In place of calculations or measurements, all entries below give a machine-learned model's estimate of what the named method would yield. Some random noise has been added.

Checked the estimated hybrid DFT (HSE06) pairing energy for neutral pair from neutral constituents (> 0 is attractive) for an Y–Co defect pair (Y_Si–Co_Si) in zinc-blende Si₀.₅Ge₀.₅ (ordered alloy structure) and got 0.73 eV.
Note that the estimated DFT (r2SCAN) segregation energy for zirconium at an interstitial site at the plane of contact between WGe₂ and Ge (111) (remark: an idealized interface) is about -1.8 eV.
Going by estimated hybrid DFT (HSE06), the binding energy Eb (neutral pair from neutral constituents, energy cost of separating the pair) for a defect pair of N at an interstitial site and vanadium at an interstitial site in alpha-quartz SiO2 (P3_221, #154) should be 6.0 eV.
Our estimated hybrid DFT (HSE06) estimate of the neutral-interstitial binding energy for an extra hafnium atom between lattice sites trapped by the dopant-decorated vacancy C4V in diamond cubic Si (Fd-3m) is 6.0 eV.
Evaluating the relaxed work of adhesion for the Pt (001)/IrO₂ (110) junction incorporating 10.0 boron atoms per square nanometre (remark: this method has passed no lab check, and failed one on pairs that react) with estimated r2SCAN+rVV10 gives 2.90 J m⁻².
System: a single boron interstitial located at the Ge (111)/NbB boundary (remark: an idealized interface); functional: estimated DFT (r2SCAN); interface segregation energy: -3.58 eV.
Here the segregation energy per atom (most stable interface position minus a position inside the semiconductor) for the Ru_i defect where TaGe₂ meets Ge (111) (remark: an idealized interface) is given by estimated DFT (r2SCAN) as -2.5 eV.
The estimated hybrid DFT (HSE06) functional places the binding energy (positive if they attract) (between neutral defects) for the Nb_La–Li_Al center in rhombohedral lanthanum aluminate at 5.30 eV.
The estimated hybrid DFT (HSE06) functional places the incremental binding energy (separate cluster and interstitial minus the combined complex, all neutral) for chlorine at an interstitial site attached to a single Se4V defect in diamond cubic Si (Fd-3m) at about 1.5 eV.
For the Pb (001)/Y₂SiO₅ (001) junction incorporating chlorine impurities at 4.8e14 cm⁻² (remark: not checked against measurements), estimated DFT (r2SCAN) gives the relaxed separation work (lower of the values for leaving the impurity on the film or on the substrate) as 0.94 J m⁻².
If estimated DFT (r2SCAN) is used for rock salt-structured TaN (001) covered first with sulfur at 1.20 monolayer coverage and then with Sn (100) (remark: not checked against measurements), the resulting work of separation (relaxed, with the impurity staying on whichever surface gives the lower energy) is about 0.6 J m⁻².
We consider substitutional tellurium on the Si site at the junction of Hf₂Ga₃ and Si (110) (remark: an idealized interface), for which the estimated DFT (r2SCAN) dopant segregation energy (best interface site relative to the semiconductor interior, negative if the interface is preferred) is about -2.76 eV.
Evaluating the binding energy of the complex for neutral defects (isolated defects minus complex) for an Y substitutional on Ga next to a Cl substitutional on P (YGa–ClP) in gallium phosphide (GaP) with estimated hybrid DFT (HSE06) gives 1.10 eV.
